Task: estimate the ML-r2SCAN result for cubic GaFe7Cu3Ge3Ir3Os3 in F-43m.
Answer: reflectance (650 nm) 57.3 %

Q: What does ML-r2SCAN give for hexagonal ZrPdAs in P63/mmc?
A: The reflectance (650 nm) is 51.1 %.

Task: estimate the ML-r2SCAN result for tetragonal LaCuAgSn2 in I-4m2.
Answer: reflectance (650 nm) 50.6 %

Task: estimate the ML-r2SCAN result for UAg3Al2 in P63/mmc.
Answer: reflectance (650 nm) 59.3 %

Task: estimate the ML-r2SCAN result for monoclinic LaAl5VGa2Ge9 in Cm.
Answer: reflectance (650 nm) 53.3 %

Q: What does ML-r2SCAN give for hexagonal SmCoGe in P6322?
A: The reflectance (650 nm) is 49.7 %.

Task: estimate the ML-r2SCAN+rVV10 result for Th2InSi2Ni2Te5 in P3m1.
Answer: reflectance (650 nm) 41.7 %

Q: What does ML-r2SCAN give for orthorhombic RhNi3Sn2 in Pmc21?
A: The reflectance (650 nm) is 56.1 %.

Q: What does ML-r2SCAN give for orthorhombic BaAg2AlGe in P21212?
A: The reflectance (650 nm) is 52.6 %.

Task: estimate the ML-r2SCAN result for V2Ni3Ge4Rh in R3.
Answer: reflectance (650 nm) 53.8 %

Q: What does ML-r2SCAN give for rhombohedral Sc4Ir2CaGa in R-3m?
A: The reflectance (650 nm) is 44.9 %.

Task: estimate the ML-r2SCAN result for CuGaRhO4 in Imma.
Answer: reflectance (650 nm) 16.9 %

Q: What does ML-r2SCAN+rVV10 give for orthorhombic Co5SiP2 in Amm2?
A: The reflectance (650 nm) is 55.1 %.

Q: What does ML-r2SCAN give for trigonal Mg2Ag4In3 in P-3m1?
A: The reflectance (650 nm) is 69.3 %.

Q: What does ML-r2SCAN give for hexagonal Hf3RuAu2Al3 in P-62m?
A: The reflectance (650 nm) is 51.2 %.

Q: What does ML-r2SCAN give for monoclinic Nb4BTe5 in C2/m?
A: The reflectance (650 nm) is 44.5 %.

Q: What does ML-r2SCAN+rVV10 give for trigonal Bi2Br9 in P-3m1?
A: The reflectance (650 nm) is 12.3 %.

Task: estimate the ML-r2SCAN result for orthorhombic BaPd3Sn in Imma.
Answer: reflectance (650 nm) 50.8 %

Task: estimate the ML-r2SCAN result for orthorhombic Mg6Zr3Sc12Al9Zn2 in Cmcm.
Answer: reflectance (650 nm) 58.4 %

Q: What does ML-r2SCAN give for SrMgPt2In in I-4m2?
A: The reflectance (650 nm) is 56.1 %.

Q: What does ML-r2SCAN give for Ta3GaFe4CuNi15 in Pmn21?
A: The reflectance (650 nm) is 60.9 %.

Q: What does ML-r2SCAN give for tetragonal TiCo5Y4 in P4/mmm?
A: The reflectance (650 nm) is 48.3 %.

Q: What does ML-r2SCAN give for tetragonal LaPd5Co4 in P4/mmm?
A: The reflectance (650 nm) is 61.4 %.

Q: What does ML-r2SCAN give for tetragonal K4Nb4Sb9N6O13 in P4/mmm?
A: The reflectance (650 nm) is 27.1 %.

Task: estimate the ML-r2SCAN result for orthorhombic Y2CuGe3 in Pmm2.
Answer: reflectance (650 nm) 57.2 %

Task: estimate the ML-r2SCAN result for MnMo3N2 in Imm2.
Answer: reflectance (650 nm) 56.2 %

Q: What does ML-r2SCAN give for monoclinic MgY2Al2 in C2/c?
A: The reflectance (650 nm) is 55.4 %.

Q: What does ML-r2SCAN give for tetragonal HfAu7Sb2 in I4/mmm?
A: The reflectance (650 nm) is 66.0 %.

Q: What does ML-r2SCAN give for Pd9Rh2Bi in R3m?
A: The reflectance (650 nm) is 69.0 %.

Task: estimate the ML-r2SCAN result for hexagonal Hf5MnSn3 in P63/mcm.
Answer: reflectance (650 nm) 50.4 %

Q: What does ML-r2SCAN give for Hf2CuSi3Sn3 in C2/m?
A: The reflectance (650 nm) is 59.0 %.

Q: What does ML-r2SCAN give for orthorhombic Y5BiRh6 in Immm?
A: The reflectance (650 nm) is 51.1 %.